Estimates, from a fitted model

For each compound: ML-estimated shear wave velocity [m/s]; ML-estimated microhardness [GPa]; ML-estimated Young's modulus [GPa]
TmCdW2O8 (P2/c, monoclinic): 2363 5.6 123
In0.1Ga0.9As: 2829 6.1 104
Hf0.9As0.1: 2137 5.1 153
ZrCoAs: 3373 7.3 237
SiC1.017B0.0144Sb0.0006: 7592 28.8 424
Mg3C: 4092 3.87 89
Ca3Cr2Si2.97Ge0.03O12: 4918 14.4 241
CaAl2Zn2N4: 4456 12.2 224
phosphorus(III) fluoride (PF3): 1337 1.02 9.2
TiZnCu2Sb2: 2490 4.06 114
ZnH4WO6: 2127 2.92 52
Ca3Al2Ti3O12: 5193 13.4 257
Na7Cd12HgSb9P2: 1657 1.40 40.0
Hf0.04Zr0.96B1.97: 6085 20.9 517
CdSrGe2P4: 2606 6.3 74
La2Ge5: 2315 3.05 95
LiSc3BrCl9: 2125 1.31 28.1
beryllium ferrite (BeFe2O4) (Pnma, orthorhombic): 4417 10.2 224
Ge7Nd2Ru12: 2868 8.1 212
Ba2HoInTe5: 1676 1.73 43.6
LuNi0.8Co0.2Sb: 2560 6.8 150
NaI0.25Br0.75 (Fm-3m, cubic): 1743 0.154 25.5
NB0.3C0.7: 4904 11.2 106
Sm6NiSb2: 2002 3.38 75
Ba6Zn3Sb7As: 2051 2.32 58
Ti0.95Ta0.05C0.97 (Fm-3m, cubic): 5996 30.3 463
Yb3VIr5: 1978 5.1 165
CsInS1.8O0.2: 1653 1.39 28.6
In3B5O12: 3749 8.3 180
Cd(HS)2: 1742 1.05 24.2